* titanium cobalt telluride Ti4CoTe2 (Pbcm): ML-r²SCAN formation energy from the elements -0.55 eV/atom